Values estimated by a neural network for possibly hypothetical materials (not calculations).

With ML-DFT-r2SCAN, we obtain for the (201) surface of PbSn3As4 [Cmmm] a specific surface energy of 0.4 J/m^2.
With ML-r2SCAN+rVV10 with HSE06 band edges, we obtain for I41md NbAs(101) on P63/mmc WSe2(0001) (remark: this method failed a lab check) a barrier height ΦBn of 0.5 eV.
Calculations on amorphous 51ZrO₂·49CaO with ML-DFT-r2SCAN (remark: a learned potential made the glass) yield a static relative permittivity εr of 18.
With ML-DFT-r2SCAN, we obtain for Li2BaGeO4 [Pmn21] a G of 34 GPa.
Calculations on Ca₅Te₃F [I4/mcm] with ML-r2SCAN+rVV10 (remark: without LO-TO splitting) yield a maximum zone-center phonon frequency (no LO-TO splitting) of 322 cm^-1.
Calculations on RbLiMoCl₆ [P1] with ML-r2SCAN+U+rVV10 yield an electron effective mass of 8 mₑ.
With ML-r2SCAN+rVV10, we obtain for PrPS(301) surface [Pnma] a specific surface energy of 0.9 J/m^2.
Calculations on La₃CuP [Cmcm] with ML-r2SCAN+rVV10 yield a plasma frequency ωp of 2.2 eV.
Calculations on the Mg_Ag–Ag_Mg double antisite in Mg₃ZnSi₂Ag₃Bi₅ [P3m1] (charge: 0) with ML-r2SCAN+rVV10 yield an E_f (close antisite pair) of 0.3 eV.
With ML-DFT-r2SCAN, we obtain for Co₄OAu [P4/mmm] an incompressibility of 182 GPa.
Calculations on amorphous SiO2/HfO2 with an oxide layer of 75% Sn and 25% U with ML-DFT-r2SCAN (remark: a learned potential made the glass; this method failed a lab check; the HfO2 is largely crystalline) yield a threshold-voltage change (ΔVTH) of -0.07 V.
With ML-DFT-r2SCAN, we obtain for SrMg₄Si₂ [P4₂/mnm] a G of 34 GPa.
Calculations on amorphous Ge₁₄Si₄₉Te₁₂S₂₅ with ML-r2SCAN+D3 (remark: a learned potential made the glass) yield an estimated E_gap (excl. tail states) of 1.5 eV.
With ML-DFT-r2SCAN, we obtain for Sc3As2S [Immm] an estimated Eg of 0.0 eV.
Calculations on the neutral V_Cs defect in Cs₂Cd₂Te₂S [C2/m] (cesium-rich environment) with ML-r2SCAN+rVV10 yield an E_f of 3.6 eV.
With ML-DFT-r2SCAN, we obtain for Nb₂ZrN [Cmmm] (remark: without LO-TO splitting) a maximum zone-center phonon frequency (no LO-TO splitting) of 616 cm^-1.
Calculations on amorphous (Ga₂O₃)₀.₃₀₆(SnO₂)₀.₆₁₁(In₂O₃)₀.₀₈₃ with ML-DFT-r2SCAN (remark: a learned potential made the glass) yield a static relative permittivity εr of 14.
With ML-DFT-HSE06, we obtain for the Mn_Cu defect in CuC₂N₃ [Cmcm] (remark: further charges may be stable) an acceptor ionization energy (-/0) of 3.4 eV.
With ML-r2SCAN+rVV10, we obtain for bilayer SiTe2 (remark: this method failed a lab check) an ideal work of separation of 0.30 J/m^2.
With ML-DFT-r2SCAN, we obtain for the neutral V_O defect in Ni₄O₃ [I4₁/amd] (oxygen-rich environment) an E_f of 3.3 eV.
Calculations on Be4PoTe3 [R3m] with ML-r2SCAN and r2SCAN+rVV10 yield an ε_inf of 7.4.
Calculations on La₄NiTe [P2₁/m] with ML-DFT-r2SCAN yield an E_f of -0.6 eV/atom.
With ML-DFT-r2SCAN, we obtain for SrFr2Sn2Bi4 [P3m1] an E_f of -0.4 eV/atom.
Calculations on Tm₄Al₁₃In₆Os₃ [P3m1] with ML-DFT-r2SCAN (remark: 4f levels left out) yield an estimated Eg of 0.0 eV.